largely disordered Rh3Ir on top of a-Al2O3 by ML-r2SCAN (remark: a learned potential made the glass) → work per unit area to separate the interface without relaxation 1.3 J m-2
Ni13Nd3B2 in P6/mmm, no. 191, (10-11) surface plane by ML-r2SCAN → energy of oxygen adsorption with the regularized-restored SCAN (r²SCAN) functional -1.6 eV